Machine-learning estimates for known or invented materials (not first-principles results):

Q: What does ML-r²SCAN with spin–orbit coupling give for cubic hafnium tin oxide (Hf3SnO8) (P-43m)?
A: The r2SCAN gap with SOC is 4.70 eV.